Task: estimate the ML-r²SCAN result for trigonal TaSb₁₄W in P312.
Answer: formation energy 0.1 eV/atom

Q: What does ML-r²SCAN+rVV10 give for triclinic Al₃InMg₂Te₄Se₄ in P1 (at 300 K)?
A: The phonon thermal conductivity of the isotopically pure crystal is 4 W/(m K).

Q: What does ML-r²SCAN+rVV10 give for amorphous Zn₁₆.₄Al₁₁.₂Si₈.₂Mg₇.₃O₅₆.₉ (remark: a learned potential made the glass)?
A: The density ρ is 3.7 g/cm³.

Task: estimate the ML-r²SCAN result for a neutral Sc-site vacancy (VSc) in cubic InPtMgSc in F4̄3m (Sc-rich).
Answer: defect formation energy 1.4 eV

Q: What does ML-r²SCAN with HSE06 band edges give for ScSe on ZnO(10-10) (remark: this method failed a lab check)?
A: The n-type barrier height is -0.1 eV.

Task: estimate the ML-r²SCAN result for tetragonal PaHfSb in I4/mmm.
Answer: estimated E_gap 0.0 eV

Task: estimate the ML-r²SCAN, quasi-harmonic to first order result for Mo2O5 in C2/c.
Answer: r²SCAN orientation-averaged coefficient of linear thermal expansion at 300 K 4 10⁻⁶/K

Q: What does ML-r²SCAN+rVV10 with HSE06 band edges give for a Se-site vacancy (VSe) in rhombohedral ZnMgSSe in R3m (remark: further charges may be stable)?
A: The (−/0) level relative to the valence band maximum is 3.0 eV.